Formula	Space group	Functional	Result
CaAgAsO4	P-1	ML-r²SCAN	low-frequency dielectric constant 9
Ag8Sb7MoF32	C2/m	ML-r²SCAN0	E_form -2.1 eV/atom